Estimates from a network trained on simulations for materials that may not exist (not calculations):

compound  symmetry  system  method  remark  result
C6H9NO7S  C2/c  H vacancy  ML-r2SCAN with HSE06 band edges  further charges may be stable  (0/+) level relative to the valence band maximum 1.05 eV
ordered Mg0.5Zn0.5Be2N2  P-3m1  -  ML-r2SCAN  -  K_0 201 GPa
Fr4H  R-3m  (01-15) surface  ML-r2SCAN  -  WF 1.90 eV
GaN with an a-Si0.6Zr0.4O1.22N0.52 overlayer  -  -  ML-r2SCAN with hybrid band edges  a learned potential made the glass; this method failed a lab check  electron tunneling barrier 1.98 eV